According to ML-r2SCAN+rVV10 with HSE06 band edges, ML h-BN supported on TaC(100) (remark: this method failed a lab check) has an n-SBH of 2.00 eV. According to ML-r2SCAN+U, trigonal CaFe$_{3}$Ge$_{2}$TeO$_{12}$ (P312) (remark: without LO-TO splitting) has a highest Γ-point phonon frequency of 754 cm-1. According to ML-r2SCAN, SiGe(100) with a Sr$_{5}$Ge$_{3}$ overlayer has an interfacial energy σ of 0.09 J/m^2. According to ML-r2SCAN+rVV10, Zn(0001) on MgTiO3(0001) (ilmenite structure) (remark: this method failed a lab check) has a work of separation of 0.68 J/m^2.